Crystal  Space group  System  Theory  Remark  Result
P213 PdGa(110) on Fm-3m Cu(100), fit 3  -  -  ML-r²SCAN+rVV10  this method failed a lab check  work of separation 2.94 J/m²
In2Ga3N5  Cmc21  -  ML-DFT (r2SCAN)  -  estimated band gap 1.15 eV
Ba<sub>2</sub>Sc<sub>3</sub>Al  Cm, monoclinic  -  ML-DFT (r2SCAN)  -  shear modulus 14.6 GPa
K<sub>2</sub>CaNbTeO<sub>8</sub>  I4/mmm, tetragonal  -  ML-DFT (r2SCAN)  -  estimated band gap 0.00 eV
Y<sub>2</sub>GeS  R-3m, rhombohedral  neutral missing sulfur atom, in the sulfur-rich limit  ML-r²SCAN+rVV10  -  defect formation energy 5.31 eV
Pr<sub>3</sub>Sn<sub>2</sub>Te  P-3m1, trigonal  -  ML-r²SCAN+rVV10  -  energy of formation -1.16 eV per atom
interface of β-AlGaO<sub>3</sub> with β-(In<sub>0.125</sub>Ga<sub>0.875</sub>)<sub>2</sub>O<sub>3</sub> grown on β-Al<sub>0.5</sub>In<sub>0.25</sub>Ga<sub>1.25</sub>O<sub>3</sub>(−201)  -  -  an ML model of a dielectric-dependent hybrid with spin–orbit coupling  this method failed a lab check  hole barrier from the first layer into the second -0.27 eV
Rh<sub>2</sub>Si contact on 6H-SiC (000-1)  -  -  ML-DFT (r2SCAN)  -  interface energy 1.37 J/m²